Estimated by a model fitted to DFT

crystal	functional	remark	result
P4/mmm TiAl(110) on P6/mmm ScB2(10-11)	estimated r2SCAN+rVV10	-	work of interfacial separation 3.16 J/m²
I-4 Ti3Ge(110) on P6222 NbSi2(10-11)	estimated r2SCAN+rVV10	-	work of interfacial separation 3.41 J/m²
AgMg(110)/ZnO(101̄0) interface	estimated r2SCAN+rVV10	this method failed a lab check: a work of adhesion's change between two substrates	work of separation (WoS) 1.43 J/m²
Cmcm ScGe(001) on P4/mbm Hf3Ge2(111)	estimated r2SCAN+rVV10	-	work of interfacial separation 2.81 J/m²
Zn(101̄0) [P6₃/mmc]/Ta₅Si₃(211) [I4/mcm] interface	estimated r2SCAN+rVV10	-	work of interfacial separation 3.12 J/m²
V₃Ge(100) [Pm3̄n]/Ge(111) [Fd3̄m] interface	estimated r2SCAN+rVV10	this method failed a lab check: work of separation	work of interfacial separation 2.87 J/m²
LaPb₃(110) [Pm3̄m]/Mo₅Si₃(110) [I4/mcm] interface	estimated r2SCAN+rVV10	-	work of interfacial separation 2.35 J/m²
TmAu(100) [Pm3̄m]/TaMoN(001) [P4/nmm] interface	estimated r2SCAN+rVV10	-	work of interfacial separation 2.45 J/m²
NbP(101) [I4₁md]/InAs(110) [F4̄3m] interface	estimated r2SCAN+rVV10	this method failed a lab check: work of separation	work of interfacial separation 1.78 J/m²
ZrIr₃(110) [Pm3̄m]/Mo₃Si(110) [Pm3̄n] interface	estimated r2SCAN+rVV10	-	work of interfacial separation 6.3 J/m²
Pm-3m ZrIr3(111) on Fm-3m Al(100)	estimated r2SCAN+rVV10	-	work of interfacial separation 4.53 J/m²
TeO₂(101) [P4₁2₁2]/LaOCl(001) [P4/nmm] interface	estimated r2SCAN+rVV10	-	work of interfacial separation 0.29 J/m²